Estimated by a model fitted to DFT

ML-estimated HSE06 gives a complex of substitutional fluorine on the silicon sublattice and interstitial chlorine in 4H-SiC a stabilization energy of the pair in F_Si(-1) + Cl_i(+1) → F_Si–Cl_i(0) of 3.42 eV.

ML-HSE06 predicts that mobile interstitial Pd [0] in cubic BN has a migration energy of 1.01 eV.

ML-HSE06 gives the C_Be-H_i complex in wurtzite BeO [P63mc] a binding energy (positive if they attract) (between neutral defects) of 3.5 eV.

surrogate HSE06 gives interstitial fluorine beside a zinc atom occupying a silicon site in α-quartz SiO2 [P3221] a E_B (neutral) of 1.4 eV.

ML-predicted HSE06 gives the N_O-Sn_Hf complex in ferroelectric orthorhombic HfO2 a charge-neutral pair binding energy of 0.31 eV.

ML-estimated HSE06 predicts that the nearest-neighbour configuration of a single I atom replacing As and Si at a site normally held by B in zinc-blende BAs has a binding energy (positive if they attract) (I_As(+2) + Si_B(+1) → I_As–Si_B(+3)) of -1.3 eV.

ML-estimated HSE06 predicts that a nearest-neighbor pair of magnesium on the zirconium site and calcium at a zirconium site in HfZrO4 [Pc] (an ordered alloy) has a binding energy for all-neutral constituents of 1.32 eV.

estimated HSE06 predicts that Sn on Ti's site next to interstitial Cr in anatase (TiO2) (remark: shallow levels aren't counted) has a location of ε(+2/+1) above the valence band edge of 2.73 eV.